Learned estimates of DFT results for materials that may not exist (not simulated directly)

## BaSr3Ca8Se12 (No. 7)
ML-r2SCAN+rVV10 results
remark: without LO-TO splitting
highest-frequency Γ mode without LO–TO splitting: 234 cm^-1

## Ho14ScNi7Ge10N33 (No. 3), neutral N-site vacancy, N-rich limit
ML-r²SCAN results
defect formation enthalpy ΔH_f: 0.56 eV